Machine-learning estimates for possibly hypothetical materials.

1. monoclinic V₂Gd₅O₁₂ (space group C2): ML-hybrid DFT (HSE06) electronic part of the polarisability (αel) 32.7 Å³ per formula unit
2. monoclinic VCu₄Si₂S₇ (space group C2): ML-hybrid DFT (HSE06) electronic part of the polarisability (αel) 40.9 Å³ per formula unit
3. triclinic CuBr₁₀N₄H₄Se₄Cl₂ (space group P-1): ML-hybrid DFT (HSE06) electronic part of the polarisability (αel) 59.5 Å³ per formula unit
4. trigonal Sr₃Ga₃SbSn₂O₁₄ (space group P321): ML-DFT (r2SCAN) electronic part of the polarisability (αel) 33.0 Å³ per formula unit
5. tetragonal KCsS (space group P4₂/mnm): ML-r2SCAN and r2SCAN+rVV10 electronic part of the polarisability (αel) 10.9 Å³ per formula unit
6. La2Nd4Zr6O21 (space group R3c): ML-DFT (r2SCAN) electronic part of the polarisability (αel) 54.5 Å³ per formula unit
7. triclinic Ni₃Cr₄V₆O₂₄ (space group P-1): ML-hybrid DFT (HSE06) electronic part of the polarisability (αel) 51.4 Å³ per formula unit
8. rhombohedral BiRbTe₂ (space group R-3m): ML-hybrid DFT (HSE06) electronic part of the polarisability (αel) 26.2 Å³ per formula unit
9. RaFe2(SeO3)4 (space group P2/c): ML-hybrid DFT (HSE06) electronic part of the polarisability (αel) 31.7 Å³ per formula unit
10. monoclinic Nb₄LaCsO₁₂ (space group P2₁): ML-hybrid DFT (HSE06) electronic part of the polarisability (αel) 34.7 Å³ per formula unit
11. tetragonal CeCu₂Sm₂O₇ (space group P-42₁m): ML-DFT (r2SCAN) electronic part of the polarisability (αel) 22.0 Å³ per formula unit
12. Mg5ZnS6 (space group C2/m): ML-DFT (r2SCAN) electronic part of the polarisability (αel) 29.5 Å³ per formula unit